# Values estimated by a neural network for real and hypothetical materials

[ML-r2SCAN+U] Sr4CuO5 (space group #12): magnetisation = 0.003 T
[ML-r²SCAN] Mn3IrMo (space group #225): magnetisation = 0.192 T
[ML-r²SCAN] NiGeCr4S8 (space group #216): magnetisation = 0.390 T
[ML-r²SCAN] Al5Ni2Ti (space group #139): magnetisation = 0.029 T